compound, symmetry, system, theory, remark, result
copper molybdate (CuMoO₄), "P2/c, no. 13", "Moᵢ, under the most favorable growth conditions for the defect", ML-r²SCAN with HSE06 band edges, further charges may be stable, formation energy (E_F = E_g/2) 0.61 eV
"In₀.₈₁₂₅Ga₀.₁₈₇₅As/In₀.₂₅Ga₀.₇₅As₀.₂₅Sb₀.₇₅ heterojunction, strained to InP (001)", -, -, ML-HSE06 with spin–orbit coupling, this method failed a lab check, conduction-band edge of In₀.₂₅Ga₀.₇₅As₀.₂₅Sb₀.₇₅ above that of In₀.₈₁₂₅Ga₀.₁₈₇₅As 0.66 eV
"GaP₀.₈₁₂₅Sb₀.₁₈₇₅/In₀.₂₅Al₀.₀₆₂₅Ga₀.₆₈₇₅P heterojunction, strained to Al₀.₅Ga₀.₅P (001)", -, -, ML-HSE06 with spin–orbit coupling, this method failed a lab check, valence-band edge of GaP₀.₈₁₂₅Sb₀.₁₈₇₅ above that of In₀.₂₅Al₀.₀₆₂₅Ga₀.₆₈₇₅P 0.52 eV
PtBi₂N₁₀H₃₀Cl₁₀, "C2/m, no. 12", -, ML-r²SCAN+rVV10, -, hole effective mass m_p* 6.5 m₀
RbC₉, "Cmme, no. 67", (110) surface, ML-r2SCAN meta-GGA, -, surface energy γ 0.92 J/m^2
Ibam Ba2ZnSb2(010) on F-43m ScNiBi(110), -, -, ML-r²SCAN+rVV10 with HSE06 band edges, -, valence-band edge of Ba₂ZnSb₂ above that of ScNiBi -0.65 eV
SnPbTe₂, "P4/mmm, no. 123", Hᵢ, "an ML model of the study of a defect (r²SCAN+rVV10, against HSE06's band edges)", further charges may be stable, "defect formation energy (DFE) with E_F at the center of the band gap, under defect-favoring growth conditions 1.61 eV"
"Pnma CaSnO3(001) on Pn-3m SiC2N4(110), fit 2", -, -, ML-r²SCAN+rVV10 with HSE06 band edges, -, valence-band edge of CaSnO₃ above that of SiC₂N₄ -0.95 eV
Sr₃Fe₆O₁₃H₂, "P1̄, no. 2", -, ML-r2SCAN meta-GGA, -, hole effective mass m_p* 15.4 m₀
AlTlP₂O₆, "P4̄3m, no. 215", -, ML-r²SCAN+rVV10, -, effective mass of electrons 1.01 m₀
Ba₃Sb₂S₇, "C2/c, no. 15", -, ML-r²SCAN+rVV10, -, effective mass of electrons 1.59 m₀
cubic perovskite KMgH₃ (110) on scheelite-type CaZnF₄ (001), -, -, ML-r²SCAN+rVV10 with HSE06 band edges, -, valence-band edge of KMgH₃ above that of CaZnF₄ 4.07 eV
MnCoN₂, "I4̄2d, no. 122", (110) surface, ML-r2SCAN meta-GGA, -, surface energy γ 1.51 J/m^2
CdMgTeS, "I2₁2₁2₁, no. 24", -, ML-r²SCAN+rVV10, -, ΔH_f -0.97 eV/atom
Au₁₈Cu₇Zr₄₂La₂K, "R3m, no. 160", -, ML-r2SCAN meta-GGA, -, K_0 109 GPa
amorphous (Ta₂O₅)₀.₆₂₆(HfO₂)₀.₂₄₄(GeO₂)₀.₁₃, -, -, ML-r²SCAN+rVV10, a learned potential made the glass, mass density (ρ) 7.50 g/cm3